- orthorhombic Zr₂Ti₂In₃ in #65: ML-DFT-HSE06 estimated band gap 0.00 eV